Machine-learning estimates, not calculations

Pnma Cr3C2(101) on Cmcm SnSe(010) by ML-r2SCAN+rVV10 (remark: this method failed a lab check: work of separation) -> W_sep 1.77 J/m²
Fm-3m DyH2(111) on Pm-3m SmRh(111) by ML-r2SCAN+rVV10 -> W_sep 2.13 J/m²
CuBSe2(101) on top of CaF2(110) by ML-r2SCAN+rVV10 -> W_sep 0.47 J/m²
NbSi2(10-10) on top of cubic CsPbBr3(110) by ML-r2SCAN+rVV10 (remark: this method failed a lab check: work of separation) -> W_sep 1.06 J/m²